Surrogate-model predictions for materials that may not exist (not calculations)

Calculations on PrLa2 (Fd-3m) with ML-r²SCAN yield a lowest plasmon of 9 eV.